Estimated by a model fitted to DFT

We ran ML-estimated HSE06 on the Cl_O-Mn_i complex in alpha-Al2O3 (R-3c) (remark: shallow levels aren't counted) and found that its +1/0 level, VBM-referenced is 6.48 eV. We ran ML-predicted HSE06 on Li on the Hf site beside Ca replacing a Hf atom in monoclinic HfO2 (remark: shallow levels aren't counted) and found that its -2/-3 ionization level above the VBM is 1.68 eV.